Surrogate-model predictions

ML-predicted r²SCAN+rVV10 predicts that hexagonal Co (10$\bar{1}$0)/cubic Rb$_2$Te (110) (remark: this method failed a lab check: work of separation) has a work per unit area to separate the interface into two free surfaces of 0.8 J/m2.